Surrogate-model predictions

ML-predicted r²SCAN+rVV10 run on Tl(0001) on HfO2(111) (baddeleyite structure) (remark: this method failed a lab check: a work of adhesion's change between two substrates) finished: ideal work of separation = 0.5 J/m^2
ML-predicted r²SCAN+rVV10 run on hexagonal Co (10-10)/monoclinic Ba₂Bi₂O₅ (100) junction (remark: this method failed a lab check: work of separation) finished: ideal work of separation = 1.44 J/m^2
ML-predicted r²SCAN+rVV10 run on Na(110) on BeAl2O4(100) (olivine structure) (remark: this method failed a lab check: a work of adhesion's change between two substrates) finished: ideal work of separation = 1.24 J/m^2
ML-predicted r²SCAN+rVV10 run on orthorhombic FeAl₆ (001)/C49 ZrSi₂ (021) junction finished: ideal work of separation = 2.52 J/m^2